Predictions of a model fitted to DFT for known or invented materials (not calculations):

When the sodium tantalum arsenide Na7TaAs4 (Pmn21) is calculated with ML-r2SCAN+rVV10 shifted to the HSE06 gap, the direct absorption at 589 nm is 4 per μm.
We ran ML-r2SCAN+rVV10 shifted to the HSE06 gap on KNaHfSe3 (Cmcm) and found that its direct absorption at 589 nm is 0 per μm.
When Sr2Si5N8 (Pmn21) is calculated with ML-r2SCAN+rVV10 shifted to the HSE06 gap, the direct absorption at 589 nm is 0 per μm.
We ran ML-r2SCAN shifted to the HSE06 gap on Ca3Lu4AlCrO12 (Cmmm) and found that its direct absorption at 589 nm is 0 per μm.
When SrAlO(AsO4) (P21/c) is calculated with ML-r2SCAN shifted to the HSE06 gap, the direct absorption at 589 nm is 0 per μm.
We ran ML-r2SCAN shifted to the HSE06 gap on the lithium beryllium hafnium telluride Li2BeHfTe4 (I-4m2) and found that its direct absorption at 589 nm is 13 per μm.
When Cu3B7O13F (F-43c) is calculated with ML-r2SCAN shifted to the HSE06 gap, the direct absorption at 589 nm is 0 per μm.
When the calcium aluminum antimonide Ca3AlSb3 (Pnma) is calculated with ML-r2SCAN+rVV10 shifted to the HSE06 gap, the direct absorption at 589 nm is 10 per μm.
When Sr2Si2Se5 (P21/c) is calculated with ML-r2SCAN+rVV10 shifted to the HSE06 gap, the direct absorption at 589 nm is 0 per μm.
We ran ML-r2SCAN+rVV10 shifted to the HSE06 gap on Na2GeICl3 (Imm2) and found that its direct absorption at 589 nm is 1 per μm.
When BaZnSbTe4 (Pccm) is calculated with ML-r2SCAN shifted to the HSE06 gap, the direct absorption at 589 nm is 23 per μm.
When the cesium sodium lanthanum chloride CsNaLaCl5 (C2/c) is calculated with ML-r2SCAN+rVV10 shifted to the HSE06 gap, the direct absorption at 589 nm is 0 per μm.
We ran ML-r2SCAN+rVV10 shifted to the HSE06 gap on RbSrI2Br (P4/mmm) and found that its direct absorption at 589 nm is 0 per μm.
When Li2Sc2VFeO8 (R3c) is calculated with ML-r2SCAN shifted to the HSE06 gap, the direct absorption at 589 nm is 0 per μm.
We ran ML-r2SCAN+U shifted to the HSE06 gap on the silver zinc nickel fluoride AgZnNi2F8 (C2/m) and found that its direct absorption at 589 nm is 0 per μm.
When the rubidium zinc gold sulfide RbZnAuS2 (Cmme) is calculated with ML-r2SCAN+rVV10 shifted to the HSE06 gap, the direct absorption at 589 nm is 0 per μm.
When K5Pr2Y3Ge10Br40 (P21/c) is calculated with ML-r2SCAN+rVV10 shifted to the HSE06 gap, the direct absorption at 589 nm is 0 per μm.
We ran ML-r2SCAN+U shifted to the HSE06 gap on ZnMo(AlO3)2 (R-3) and found that its direct absorption at 589 nm is 0 per μm.
We ran ML-r2SCAN+rVV10 shifted to the HSE06 gap on the potassium sodium arsenide K5NaAs2 (P63/mmc) and found that its direct absorption at 589 nm is 19 per μm.
We ran ML-r2SCAN+rVV10 shifted to the HSE06 gap on C4H4Mo2Te2O6 (Pbca) and found that its direct absorption at 589 nm is 2 per μm.
We ran ML-r2SCAN+rVV10 shifted to the HSE06 gap on C7H6FKO4Cr (P-1) and found that its direct absorption at 589 nm is 0 per μm.
We ran ML-r2SCAN shifted to the HSE06 gap+SOC on the potassium bismuth uranium oxide K2BiUO6 (Fm-3m) and found that its direct absorption at 589 nm is 0 per μm.
When Sr2SeS (R-3m) is calculated with ML-r2SCAN+rVV10 shifted to the HSE06 gap, the direct absorption at 589 nm is 0 per μm.
We ran ML-r2SCAN+rVV10 shifted to the HSE06 gap on BiN3S4H4 (P-1) and found that its direct absorption at 589 nm is 0 per μm.